Surrogate-model predictions

* hexagonal lanthana (P-3m1), scandium on the lanthanum site paired with yttrium on the lanthanum site (ScLa–YLa): ML-predicted HSE (remark: shallow levels aren't counted) ε(1+/0) − E_v 0.58 eV
* monoclinic zirconium dioxide (P2_1/c), calcium on the zirconium site paired with selenium on the oxygen site (CaZr–SeO): ML-HSE binding energy of the complex ((Ca_Zr-Se_O)⁴⁺ from Ca_Zr⁰ + Se_O⁴⁺, energy released on pairing) 1.58 eV
* 4H-silicon carbide, fluorine on the silicon site paired with fluorine on the silicon site (FSi–FSi): ML-estimated HSE (remark: shallow levels aren't counted) E_c − ε(3+/2+) 2.81 eV
* 2H-WSe2 (P63/mmc), Ca on W's site next to interstitial H: ML-estimated HSE binding energy of the complex ((Ca_W-H_i)¹⁺ from Ca_W⁰ + H_i¹⁺, energy released on pairing) 0.69 eV
* GaAs (gallium(III) arsenide), selenium on the arsenic site paired with an interstitial carbon atom (Se_As–C_i): surrogate HSE binding energy of the complex ((Se_As-C_i)⁰ from Se_As¹⁺ + C_i¹⁻, energy released on pairing) 0.66 eV
* ZnO (zinc(II) oxide), oxygen monovacancy paired with an interstitial nitrogen atom (V_O–N_i): ML-estimated HSE binding energy of the complex (neutral pair from neutral constituents, energy released on pairing) 1.68 eV
* beta-silicon nitride (P6_3/m), hafnium on the silicon site paired with yttrium on the silicon site (HfSi–YSi): estimated HSE binding energy of the complex ((Hf_Si-Y_Si)²⁻ from Hf_Si¹⁻ + Y_Si¹⁻, energy released on pairing) -0.24 eV
* CdTe (cadmium telluride), phosphorus on the cadmium site paired with an interstitial chlorine atom (P_Cd–Cl_i): estimated HSE binding energy of the complex ((P_Cd-Cl_i)²⁺ from P_Cd¹⁺ + Cl_i¹⁺, energy released on pairing) 0.35 eV
* α-quartz silicon dioxide (P3_221), interstitial fluorine atom paired with an interstitial sodium atom (F_i–Na_i): ML-HSE (remark: shallow levels aren't counted) E_c − ε(1+/0) 6.89 eV
* monoclinic hafnia (P2_1/c), hafnium monovacancy paired with an interstitial copper atom (V_Hf–Cu_i): ML-HSE binding energy of the complex ((V_Hf-Cu_i)²⁺ from V_Hf⁰ + Cu_i²⁺, energy released on pairing) 1.86 eV
* zinc-blende ZnS (F-43m), interstitial silicon diffusion, q = +4: ML-r²SCAN migration barrier 2.04 eV
* MgO (magnesia), carbon on the oxygen site paired with strontium on the magnesium site (CO–SrMg): ML-predicted HSE (remark: shallow levels aren't counted) ε(1-/2-) − E_v 4.41 eV